formula; symmetry; system; functional; remark; result
Zr₁₅PoO₃₂; P1, triclinic; (101) face; ML-r2SCAN+rVV10; -; surface formation energy 1.44 J/m^2
SnGa₄AgSb₃; P4̄3m, cubic; -; ML-r2SCAN+rVV10; -; ΔE_f -0.02 eV/atom
cobalt diphosphide (CoP₂); Pbca, orthorhombic; point defect S_P; ML-HSE; further charges may be stable; E(+/0) - E_VBM 0.73 eV
CsTmHgS3; Cmcm; -; ML-r2SCAN and r2SCAN+rVV10; -; ε_s 12.7
TiN(001)/MoO₃(100) interface; -; -; ML-r2SCAN+rVV10 with HSE06 band edges; -; electron Schottky barrier 0.37 eV
Pt₂Cu₄Th; I4/mmm, tetragonal; (102) face; ML-r²SCAN; -; workfunction 3.90 eV
HfGaN; P3m1, trigonal; -; ML-r²SCAN; -; modulus of rigidity 76 GPa
VB on Ga₂AsSb(001); -; -; ML-r²SCAN; -; specific interfacial energy 2.12 J/m^2
c-BN(110) covered by orthorhombic KAuO₂(011); -; -; ML-r2SCAN+rVV10; this method failed a lab check; interfacial work of separation 0.92 J/m^2
Hf₅Ge₂As; I4/mcm, tetragonal; -; ML-r²SCAN; -; plasma frequency 2.75 eV
GaEr₂S; R3̄m, rhombohedral; (101̄7) face; ML-r²SCAN; -; surface formation energy 0.96 J/m^2
AlTi₄MgN₂; P6̄m2, hexagonal; -; ML-r²SCAN; -; estimated band gap 0.00 eV
Ta₂AgCs₄Br₁₂; P4/mmm, tetragonal; (211) face; ML-r²SCAN; -; surface formation energy 0.09 J/m^2
In₂CaBa₂As₄; C2/m, monoclinic; -; ML-r2SCAN+rVV10; -; bulk elastic modulus 43.4 GPa
Ga₀.₁₈₇₅In₀.₈₁₂₅P/In₀.₅Ga₀.₅As₀.₉₃₇₅P₀.₀₆₂₅ interface, (110) orientation, at the in-plane lattice constant of GaAs; -; -; ML-HSE06 + spin-orbit coupling; this method failed a lab check; ΔE_v (In₀.₈₁₂₅Ga₀.₁₈₇₅P relative to In₀.₅Ga₀.₅As₀.₉₃₇₅P₀.₀₆₂₅) -0.50 eV
C₁₆H₁₆O₁₄U; P1̄, triclinic; migration of the U vacancy, ion charge: 2, path: the easiest; ML-HSE06 on a learned potential's paths; -; migration barrier 2.50 eV